Machine-learning estimates, not calculations

m-hafnium oxide, complex of copper in an interstitial position and fluorine in an interstitial position by surrogate hybrid DFT (HSE06) (remark: shallow levels aren't counted) → charge-state transition level (2+/+) referenced to the VBM 0.99 eV
4H-SiC (P63mc), Mg on C's site next to Ni on Si's site by ML-predicted hybrid DFT (HSE06) → binding energy for Fermi level at the valence band maximum (> 0 is attractive) 2.18 eV
Ge (Fd-3m), Cu migration by the interstitial mechanism, diamond-cubic, charge +2 by ML-hybrid DFT (HSE06) → migration barrier 0.2 eV
bixbyite yttrium oxide (Ia-3), migration of the Cl_O–v_O pair, charge state +1 by estimated DFT (r2SCAN) → migration barrier 2.76 eV
wurtzite zinc oxide, complex of a silver atom occupying a zinc lattice site and a copper atom occupying a zinc lattice site by ML-hybrid DFT (HSE06) → binding energy for (Ag_Zn–Cu_Zn)^{-} formed from Ag_Zn^{-} + Cu_Zn^{0} (> 0 is attractive) 0.19 eV
3C-gallium phosphide, complex of a germanium atom occupying a gallium lattice site and a selenium atom occupying a phosphorus lattice site by ML-estimated hybrid DFT (HSE06) → binding energy for neutral defects (> 0 is attractive) 0.04 eV
monoclinic ZrO2 (P21/c), Be on Zr's site next to F on O's site by ML-estimated hybrid DFT (HSE06) → binding energy for Fermi level at the conduction band minimum (> 0 is attractive) 0.88 eV
garnet YAG (Ia-3d), migration of the Se_O–v_O pair, charge state 0 by estimated hybrid DFT (HSE06) → migration barrier 3.81 eV